To the reader: each result here is what a machine-learned model estimates the named functional would give, not a calculation or measurement. Some random noise has been added.

For Pt on Cu's site next to interstitial Nb in Cu2O (Pn-3m), the estimated HSE06 binding energy (energy released on pairing) for neutral defects is 1.4 eV.
Question: For Al at an interstitial site paired with a H atom occupying a Se lattice site in 2H-WSe$_2$ (P6$_3$/mmc), what is the E$_{bind}$ (neutral defects, energy released on pairing) in estimated HSE06? Answer: 2.3 eV.
Density functional theory with estimated HSE06 puts the pairing energy (positive if bound) for neutral defects for the vacancy–Sn complex (V(Si)–Sn(Hf)) in hafnon (hafnium(IV) silicate) at -1.32 eV.
With estimated HSE06, the binding energy E_b (neutral defects, positive = bound) for Li on Y's site next to interstitial Co in cubic Y2O3 (Ia-3) is 6.4 eV.
For an Ag dopant on a Ti site complexed with an Al interstitial in anatase titanium dioxide (I4<sub>1</sub>/amd), estimated HSE06 gives the pairing energy (energy cost of separating the pair) for neutral pair from neutral constituents as 4.6 eV.
Modelling a vacancy of O next to As on O's site in rutile GeO2 (P42/mnm) with estimated HSE06, one finds that the E_b for neutral defects (> 0 is attractive) is 1.42 eV.
For the Se–Co complex (SeO–CoSi) in sinoite (disilicon dinitride oxide), the pair binding energy (neutral pair from neutral constituents, positive means attraction) expected from estimated HSE06 is 1.6 eV.
For the Eb (positive means attraction) for neutral pair from neutral constituents for the P_N-Si_N associate in h-BN, the estimated HSE06 value is 0.7 eV.
Estimated HSE06 predicts the pairing energy (positive if bound) for neutral pair from neutral constituents for Br incorporated on the O sublattice adjacent to Be incorporated on the Hf sublattice in ordered Hf$_{0.5}$Zr$_{0.5}$O$_{2}$ (Pc, monoclinic, long-range-ordered alloy) to be 6.5 eV.
The estimated HSE06 prediction for the E$_{bind}$ for neutral defects (energy released on pairing) of the O$_{\mathrm{i}}$–F$_{\mathrm{P}}$ center in 3C-gallium(III) phosphide is about 3.1 eV.
Result for a complex of substitutional bismuth on the oxygen site and substitutional selenium on the oxygen site (Bi_O–Se_O) in wurtzite zinc oxide (P63mc), estimated HSE06 level, binding energy (neutral pair from neutral constituents, energy cost of separating the pair): 0.0 eV.
Q: What is the estimated HSE06 binding energy (energy released when two neutral defects form a neutral pair) for zirconium on the Te sublattice as a nearest neighbour of the S_Mo substitutional defect in ML MoTe2? A: 2.9 eV.
The estimated HSE06 functional places the pairing energy (isolated defects minus complex) for neutral pair from neutral constituents for Zr on B's site next to interstitial Mo in BN (F-43m) at about 0.80 eV.
